Estimates, from a fitted model

# ML-estimated transverse sound velocity [mm/μs]; ML-estimated melting point [K]; ML-estimated volume modulus [GPa]
W8C7, 4.34 3292 400
Cu2Ga0.2Ge0.8Se3, 2.08 1017 53
HfNiAs, 2.48 1898 160
Ga0.23TePb0.77, 1.66 1047 37
ZnBiSiO, 1.88 959 55
Cd2SnGeAs4, 2.20 955 65
AlCdGa3GeP6, 3.36 1361 80
Y5Si1.34Sb1.66, 2.90 2085 71
TiAuSb, 1.97 1316 100
Cu3SiS4, 2.76 1236 90
SrH4WO6, 2.14 833 40
Ba0.08K0.92Fe2As2 [I4/mmm, tetragonal], 2.19 1312 43
TlCl3, 1.20 437 13
Mg0.8Zn0.2O1.968, 4.78 1498 150
Hf2TiPd4Sn4, 2.12 1525 120
HoMoFe, 2.13 1529 120
Cu4GeSb2, 2.09 849 80
Ni0.97Mg0.05O2, 3.34 1274 80
Zr1.12Ir0.98Sn0.891Ge0.009, 2.46 1980 170
Cl2.25Br0.75O4, 1.49 243 11
Sb0.9Nb0.1NO, 2.05 922 33
Si0.98Bi0.02Te, 2.00 998 31
Ba0.23K0.77Fe2As2, 2.31 1358 49
SmNi0.94Co0.06Sb [F-43m, cubic], 2.55 1669 90